Surrogate-model predictions

Calculations on the N-terminated ε-TaN-structured TaN(11−21)–Mo(110) interface with ML-estimated r²SCAN+rVV10 (remark: this method has passed no lab check, and failed one on pairs that react) yield an interfacial cleavage energy of 3.77 J/m^2.

With ML-estimated r²SCAN+rVV10, we obtain for I4/mmm HfH2(101) on I4/mmm SrO2(001) (remark: this method failed a lab check: work of separation) a work of separation (WoS) of 0.67 J/m^2.

With ML-estimated r²SCAN+rVV10, we obtain for the tetragonal Hf3Ge2(100)/hexagonal TiB2(0001) interface a work of separation (WoS) of 4.78 J/m^2.

With ML-estimated r²SCAN+rVV10, we obtain for CuAu(101) on MgTiO3(10−14) (ilmenite structure) (remark: this method failed a lab check: a work of adhesion's change between two substrates) an interfacial cleavage energy of 0.78 J/m^2.

Calculations on the cubic CoSi2(110)/orthorhombic FeAs2(010) interface with ML-estimated r²SCAN+rVV10 (remark: this method failed a lab check: work of separation) yield a work of separation (WoS) of 2.38 J/m^2.

Calculations on the Sr-terminated SrVO3(001)–Ni(001) interface with ML-estimated r²SCAN+rVV10 (remark: this method has passed no lab check, and failed one on pairs that react) yield an interfacial cleavage energy of 1.38 J/m^2.

Calculations on the orthorhombic TaB(010)/cubic SrHg(110) interface with ML-estimated r²SCAN+rVV10 yield a work of separation (WoS) of 2.41 J/m^2.

With ML-estimated r²SCAN+rVV10, we obtain for Fd-3m TiW(100) [bcc (100)] on R-3m Ca2AsI(10-14) (remark: this method failed a lab check: work of separation) a work of separation (WoS) of 1.27 J/m^2.

With ML-estimated r²SCAN+rVV10, we obtain for the tetragonal Pt2Si(100)/orthorhombic BaZnOS(010) interface (remark: this method failed a lab check: work of separation) a work of separation (WoS) of 1.2 J/m^2.

With ML-estimated r²SCAN+rVV10, we obtain for the cubic ScAs(100)/cubic ErSb(100) interface a work of separation (WoS) of 0.87 J/m^2.